Within ML-r²SCAN, FeNi2InC (space group P4/mmm) is found to have a formation energy from the elements of 0.02 eV atom⁻¹.